# Output of a DFT surrogate for known or invented materials (not first-principles results)

With ML-r2SCAN+rVV10 with HSE06 band edges, we obtain for TiN(001) on baddeleyite-structured HfO₂(111) a barrier height ΦBn of 1.05 eV.

Calculations on a-ZrO₂ with a Ru₃Sr metal gate, interfacial oxygen 7 nm⁻² with ML-r2SCAN (remark: a learned potential made the glass) yield an unrelaxed W_sep of 2.84 J/m2.

Calculations on CrIn₃Ga₃Ag (P-43m) with ML-r2SCAN yield a plasma frequency of 4.55 eV.

Calculations on TaPt₃ on GaAs(110) with ML-r2SCAN with HSE06 band edges (remark: this method failed a lab check) yield a barrier height ΦBn of 0.58 eV.

With ML-r2SCAN, we obtain for Y₅MgPd₆ (Immm) a plasma frequency of 4.93 eV.

Calculations on the (010) surface of Ba10Na2Li3Al5O20 (P21/m) (from the bulk band edges) with ML-r2SCAN yield a VBM depth below vacuum of 3.39 eV.

With an ML model of a learned potential, we obtain for amorphous Ga₅Si₄₈Te₂Se₄₅ (at.%) a density (d) of 3.42 g/cc.

Calculations on Hf₃Si₂ on AlN(0001) with ML-r2SCAN with HSE06 band edges (remark: this method failed a lab check) yield a barrier height ΦBn of 2.11 eV.

Calculations on Sr2BrS4 (P-1) with ML-r2SCAN yield an estimated band gap Eg of 2.10 eV.

Calculations on Ca3MgTe3Se (Fm-3m) with ML-r2SCAN yield an αV/3 at room temperature of 16.1 10⁻⁶/K.

With ML-r2SCAN, we obtain for La₅Co₂Se₃ (Cm) a rigidity modulus of 25.5 GPa.

Calculations on the (101) surface of TeS₅ (C2) with ML-r2SCAN+rVV10 yield a VBM depth below vacuum of 5.69 eV.